Predictions of a model fitted to DFT for real and hypothetical materials (not first-principles results)

We ran ML-r²SCAN on amorphous As72Si19Li9 oxide (remark: a learned potential made the glass) and found that its static dielectric constant is 7.40.

We ran ML-r2SCAN+rVV10 on orthorhombic Zn2AuSbO6 in I212121 and found that its hole mass is 3.4 m_e.

We ran ML-r2SCAN+rVV10 on orthorhombic HoMoB4 in Pbam (remark: 4f levels left out) and found that its predicted band gap is 0.18 eV.

We ran ML-r²SCAN on the (110) surface of Ba16Ag8La7GaO32 in I4/mmm and found that its surface energy is 0.75 J/m².

When Se0.27Ga0.25As0.25Bi0.23 glass is calculated with ML-r2SCAN+rVV10 (remark: a learned potential made the glass), the density is 5.88 g/cm³.

When amorphous Al34Ta30Sb20Y16 oxide is calculated with ML-r²SCAN (remark: a learned potential made the glass), the formation energy is -2.91 eV/atom.

When Si0.52Sr0.28B0.2O1.62 glass is calculated with ML-r2SCAN+rVV10 (remark: a learned potential made the glass), the density is 2.99 g/cm³.

When cubic Cs16Ag7Tl8RhCl48 in Fm-3m is calculated with ML-HSEsol, the predicted band gap is 0.31 eV.